## EuMn(CO3)2 in R-3, rhombohedral
ML-r²SCAN+U results
remark: without LO-TO splitting
highest zone-center phonon frequency: 1449 cm-1

## (0001) InZr4N2S surface in P-6m2, hexagonal
ML-r²SCAN results
surface energy: 1.5 J/m2

## junction between Al0.25Ga0.75As0.0625Sb0.9375 and In0.1875Ga0.8125As0.25Sb0.75, strained to GaSb (110)
ML-HSE06 + SOC results
remark: this method failed a lab check
electron barrier from the first layer into the second: -0.5 eV

## Mg5Pd2In5 in C2/m, monoclinic
ML-r²SCAN results
formation energy: -0.3 eV/atom

## CdSb2S4 in P213, cubic
ML-r²SCAN+rVV10 results
estimated band gap: 2.1 eV

## BaLaLiS3 in Pnma, orthorhombic
ML-r²SCAN+rVV10 results
remark: without LO-TO splitting
highest zone-center phonon frequency: 392 cm-1

## GaCl4F in C2/c
ML-r²SCAN+rVV10 results
hole mass: 5 m_e

## YZr2B6 in P6/mmm, hexagonal
ML-r²SCAN, quasi-harmonic to first order results
mean linear thermal expansion at 300 K by r2SCAN: 6 10⁻⁶/K